A fitted model's guesses (not first-principles results):

Q: What does ML-r2SCAN+rVV10 give for monoclinic Ag3Te2Se4 in C2/m?
A: The modulus of rigidity (G) is 12.1 GPa.